Estimated by a model fitted to DFT

According to ML-estimated HSE06, the Cᵢ–Liᵢ center in β-gallium oxide (remark: shallow levels aren't counted) has a (+/2+) defect level above the top of the valence band of 2.76 eV.
According to estimated HSE06, the Fe(Zn)–Mg(Zn) center in IGZO in P2/m, monoclinic (modeled as an ordered alloy) has a complex binding energy for Fe(Zn)[+] + Mg(Zn)[0] ⇌ (Fe(Zn)–Mg(Zn))[+] (energy released on pairing) of 0.03 eV.
According to ML-predicted HSE06, the Be(Al)–Hf(Al) center in alpha-alumina in R3̄c, rhombohedral has a complex binding energy for neutral pair from neutral constituents (energy released on pairing) of 6.43 eV.
At the surrogate HSE06 level, the Al(Hf)–Liᵢ center in hafnium oxide in Pca2₁, orthorhombic (remark: shallow levels aren't counted) shows a (0/+) defect level above the top of the valence band of 0.66 eV.
At the ML-HSE06 level, Zn on Si's site next to interstitial vanadium (V, which isn't a vacancy) in diamond cubic Si in Fd-3m shows a complex binding energy for neutral pair from neutral constituents (energy released on pairing) of 2.62 eV.
According to ML-HSE06, the Ag(Al)–Niᵢ center in wurtzite aluminum nitride in P6₃mc, hexagonal has a complex binding energy for Ag(Al)[0] + Niᵢ[2+] ⇌ (Ag(Al)–Niᵢ)[2+] (energy released on pairing) of 0.89 eV.
According to ML-predicted r2SCAN, carbon diffusing interstitially in aluminum arsenide in F4̄3m, cubic (zinc-blende, q = +2) has a migration barrier of 0.9 eV.
According to estimated HSE06, diffusion of the As(Zn)-V(Zn) complex in zinc oxide in P6₃mc, hexagonal (wurtzite, q = -1) has a migration barrier of 1.82 eV.
According to ML-r2SCAN, Cu migration by the vacancy mechanism in Ru in P63/mmc (hcp, on Ru's site, paired with a vacancy of Ru) has a migration barrier of 2.08 eV.
According to ML-estimated HSE06, the Ti(Hf)–Cᵢ center in ordered Hf₀.₅Zr₀.₅O₂ in Pc, monoclinic (modeled as an ordered alloy) has a complex binding energy for Ti(Hf)[−] + Cᵢ[2−] ⇌ (Ti(Hf)–Cᵢ)[3−] (energy released on pairing) of 0.17 eV.
According to surrogate HSE06, the Nb(In)–Si(In) center in cubic indium phosphide in F4̄3m, cubic has a complex binding energy for E_F at midgap (energy released on pairing) of -0.34 eV.
At the estimated HSE06 level, the C(O)–Na(Zr) center in monoclinic zirconia (remark: shallow levels aren't counted) shows a (+/3+) defect level below the bottom of the conduction band of 2.52 eV.
According to ML-estimated HSE06, the Be(Ga)–Mnᵢ center in wurtzite gallium nitride in P6₃mc, hexagonal (remark: shallow levels aren't counted) has a (−/0) defect level below the bottom of the conduction band of 0.09 eV.
According to surrogate HSE06, the Hf(Si)–Sn(Si) center in β-silicon nitride has a complex binding energy for neutral pair from neutral constituents (energy released on pairing) of -0.1 eV.
At the ML-predicted HSE06 level, the Ca(Ti)–La(Ti) center in anatase (titanium dioxide) (remark: shallow levels aren't counted) shows a (−/0) defect level above the top of the valence band of 1.09 eV.
At the estimated HSE06 level, Mg on Ge's site next to Ti on Ge's site in alpha-quartz GeO2 in P3121 (remark: shallow levels aren't counted) shows a (0/+) defect level above the top of the valence band of 0.94 eV.
At the ML-HSE06 level, interstitial Li next to interstitial Mn in 4H-SiC in P63mc (remark: shallow levels aren't counted) shows a (0/+) defect level above the top of the valence band of 2.52 eV.
According to surrogate HSE06, germanium diffusing interstitially in YAG in Ia3̄d, cubic (garnet, q = +4) has a migration barrier of 1.43 eV.
According to ML-estimated HSE06, the Si(N)–Coᵢ center in h-boron nitride has a complex binding energy for Si(N)[+] + Coᵢ[+] ⇌ (Si(N)–Coᵢ)[2+] (energy released on pairing) of 0.54 eV.
At the estimated HSE06 level, Li on Ga's site next to N on As's site in zinc-blende GaAs in F-43m shows a complex binding energy for neutral pair from neutral constituents (energy released on pairing) of 0.67 eV.